# Machine-learning estimates for real and hypothetical materials (not simulated directly)

Crystal & Symmetry & System & Method & Remark & Result \\
\hline
orthorhombic BeNiAs & Pnma, orthorhombic & - & ML-r2SCAN & - & unscreened plasma frequency 4.20 eV \\
K8Rb16Bi4Sb3P & I-4m2 & - & ML-r²SCAN+rVV10 & - & average electron effective mass 0.186 mₑ \\
rhombohedral CdAlAsS & R3m, rhombohedral & - & ML-r2SCAN & - & electronic dielectric constant 6.92 \\
Cu & Fm-3m & dilute Te solute & ML-r2SCAN & - & dissolution energy from the elemental solute 1.29 eV \\
triclinic FeMo(PO₄)₂Pt₂ & P1̄, triclinic & - & ML-r²SCAN+U and HSE06 & - & total (electronic + ionic) dielectric constant 8.5 \\
amorphous Si₀.₈₇Ca₀.₁₃O₀.₈₀₃N₀.₇₁₂ & - & - & ML-r2SCAN & a learned potential made the glass & static dielectric constant 7.43 \\
Ta3Si on amorphous HfO2 with 2 O/nm² between them & - & - & ML-r2SCAN & a learned potential made the glass & work of separation W_sep without relaxation 3.23 J/m^2 \\
cubic CaMn₃Ti₄O₁₂ & Im3̄, cubic & neutral vacancy on the Ca sublattice (V_Ca), Ca-rich regime & ML-r2SCAN & - & formation energy 6.20 eV \\
DyIrSi3 & I4mm & - & ML-r2SCAN & - & ρ(300 K) 26.6 micro-ohm cm \\
CaB2O(OH)6·2H2O & P-1 & S on B's site & an ML model of the study of a defect (r²SCAN+rVV10, against HSE06's band edges) & further charges may be stable & formation energy of the defect with the Fermi level at mid-gap, under growth conditions that favour it 2.26 eV \\
amorphous Hf63La19Te18 oxide & - & - & ML-r2SCAN & a learned potential made the glass & static dielectric constant 19.3 \\
tetragonal MnBr₂ (manganese dibromide) & P4₂/ncm, tetragonal & - & ML-r²SCAN+U+rVV10 and HSE06 & - & electronic dielectric constant 3.70 \\
amorphous Ga₃₄Te₂₃Se₄₃ & - & - & ML-r²SCAN+D3 & a learned potential made the glass & estimated band gap excluding tail states 1.50 eV \\
amorphous Ge₁₄Te₄Se₈₂ & - & - & ML-r²SCAN+rVV10 & a learned potential made the glass & ΔE_form -0.03 eV atom⁻¹ \\
BaF₂(110)/Si(100), lattice match 3 & - & - & ML-r²SCAN+rVV10 & this method failed a lab check & work of separation per unit area 0.66 J/m^2 \\
monoclinic KGaSe₂ & C2/c, monoclinic & - & ML-r2SCAN & - & r2SCAN-calculated ε_inf 4.56 \\